{"formula": "CuNdS2", "sg": "P21/c, no. 14", "case": "O_S, at the chemical potential limit most favorable to the defect", "xc": "ML-r²SCAN with HSE06 band edges", "remark": "further charges may be stable", "formation energy ΔEf with the Fermi level at the center of the bandgap [eV]": 1.4}